Machine-learning estimates, not calculations

crystal & space group & case & theory & migration barrier [eV] \\
\hline
tungsten(IV) selenide (WSe2) & P63/mmc & B diffusing interstitially, bulk 2H, 1+ charge state & ML-r2SCAN & 1.19 \\
W & Im-3m & Ge migration by the vacancy mechanism, bcc, on W's site, paired with a vacancy of W & estimated r2SCAN & 2.18 \\
germanium oxide (GeO2) & P42/mnm & O-vacancy-assisted migration of O-site S, rutile, 2+ charge state & ML-estimated HSE06 & 2.51 \\
metallic rhodium (Rh) & Fm-3m & Rh-vacancy-assisted migration of Rh-site Ga, fcc & ML-r2SCAN & 1.69 \\
GaN & P63mc & Cu migration by the interstitial mechanism, wurtzite, charge +2 & ML-HSE06 & 0.85 \\
La2O3 & P-3m1 & Br migration by the interstitial mechanism, hexagonal, charge +1 & surrogate HSE06 & 1.17 \\
zirconium orthosilicate (ZrSiO4) & I41/amd & O-vacancy-assisted migration of O-site S, zircon-type, neutral charge state & ML-estimated r2SCAN & 3.97 \\
C & Fd-3m & Pd migration by the interstitial mechanism, diamond-cubic, charge +2 & ML-estimated r2SCAN & 2.14 \\